According to ML-DFT (r2SCAN), MgPt2Ra (R-3m, No. 166) has a plasma frequency of 4.0 eV.
At the ML-r2SCAN+rVV10 level, the Bi(0001)–V-terminated VB2(0001) (aluminium diboride structure) interface (remark: this method failed a lab check) shows a work of separation of 1.9 J/m².
At the ML-r2SCAN+D3 level, Ge12Sb7Se15Te66 glass (remark: a learned potential made the glass) shows a formation energy of 0.0 eV/atom.
According to ML-r2SCAN with hybrid band edges, the a-Ba0.8Sc0.2O1.1/WS2 monolayer insulator-semiconductor interface (remark: a learned potential made the glass; this method failed a lab check) has an electron barrier of 2.8 eV.
At the ML-r2SCAN+rVV10 with HSE06 band edges level, a substitutional Fe impurity at the Mg site (FeMg) in ordered Mg0.75Hg0.25Se (P-43m, No. 215) (remark: further charges may be stable) shows a transition level above valence band (+1/0) of 1.1 eV.
At the ML-DFT (r2SCAN) level, LiZnPt6 (Fm-3m) shows an estimated band gap of 0.0 eV.
At the ML-r2SCAN+rVV10 with HSE06 band edges level, Fm-3m SrO(100) with a Pm-3m RbHgF3(100) overlayer shows a valence offset (film less substrate) of -0.7 eV.
At the ML-r2SCAN+rVV10 level, a (011)-oriented AuCu2GeSe2 surface (Imm2, No. 44) shows a surface energy of 0.5 J/m².
According to ML-r2SCAN with HSE06 band edges, a HfGe2/GaN(10-10) stack (remark: this method failed a lab check) has an electron barrier of 0.6 eV.
According to ML-DFT (r2SCAN), a neutral Be vacancy in BeSnAs2 (I-42d) (Be-rich) has a formation energy of 2.6 eV.
At the ML-DFT (r2SCAN) level, ZnAl10O16 (R3m) shows a mean lattice thermal conductivity with one isotope of each element at 300 K by the Boltzmann equation in r2SCAN of 22 W/(m K).
According to ML-HSE06 + spin-orbit coupling, the interface of Al0.1875Ga0.8125As0.4375Sb0.5625 with In0.75Al0.25As, strained to In0.125Al0.875Sb (001) (remark: this method failed a lab check) has an electron barrier from the first layer into the second of -0.3 eV.
At the ML-r2SCAN+rVV10 level, C10H7BrN2 (P2_1/c, No. 14) shows a hole mass of 6 m_e.
According to ML-r2SCAN+rVV10, BiS3Y (P2_1/m, No. 11) (at T = 300 K) has an isotopically pure lattice thermal conductivity of 3.1 W/(m K).
At the ML-r2SCAN+rVV10 level, amorphous Sr38Ti26Hf23Nb13 oxide (remark: a learned potential made the glass) shows a formation energy of -3.4 eV/atom.
According to ML-r2SCAN+rVV10, S9Sb8Se83 glass (remark: a learned potential made the glass) has a density of 4.2 g/cm³.
According to ML-r2SCAN+rVV10, a (20-1)-oriented MgOTa surface (P2_1/m, No. 11) has a work function of 3.5 eV.
According to ML-r2SCAN+D3, S22Sb78 glass (remark: a learned potential made the glass) has a formation energy of 0.0 eV/atom.
According to ML-r2SCANh, Au2Be2GeHfO9 (C2, No. 5) has an electronic permittivity of 4.5.
At the ML-r2SCAN+rVV10 with HSE06 band edges level, a film of P2_13 RhSi(100) on R-3c GaF3(10-14) (remark: this method failed a lab check) shows an electron barrier of 1.9 eV.
At the ML-r2SCAN+rVV10 level, P-3m1 HfSe2(0001) deposited on P2_1/c LaTaO4(100) (remark: this method failed a lab check) shows a work of separation of 0.4 J/m².
According to ML-DFT (r2SCAN), AlSc3Zn (Cmcm, No. 63) has a plasma frequency of 2.7 eV.
At the ML-DFT (r2SCAN) level, Ti3Pd12Al (P4/mmm) shows a shear modulus of 85 GPa.
According to ML-r2SCAN with hybrid band edges, the a-Si0.7Hf0.3O1.22N0.52/GaN insulator-semiconductor interface (remark: a learned potential made the glass; this method failed a lab check) has an electron barrier of 2.7 eV.